Estimates from a network trained on simulations for real and hypothetical materials (not simulated directly):

## MgMnTe<sub>2</sub>(01-12) in R-3m, no. 166
ML-r²SCAN+rVV10 results
ionization energy: 5.3 eV

## YH<sub>2</sub>Cl(0001) in P-3m1, no. 164
ML-r²SCAN+rVV10 results
ionization energy: 5.8 eV